Surrogate-model predictions

compound	space group	case	functional	migration barrier [eV]
TiC	Fm-3m	Au migration by the vacancy mechanism, rock-salt, on Ti's site, paired with a vacancy of Ti	ML-estimated r2SCAN meta-GGA	5.4
aluminum arsenide	-	Zr$_{\mathrm{i}}$ migration, q=+1	ML-predicted r2SCAN meta-GGA	2.19
magnesium oxide	-	Mn$_{\mathrm{i}}$ migration, q=+1	ML-HSE06 hybrid DFT	0.48
C	Fd-3m	Hf migration by the vacancy mechanism, diamond-cubic, on C's site, paired with a vacancy of C, charge 0	ML-estimated r2SCAN meta-GGA	8.09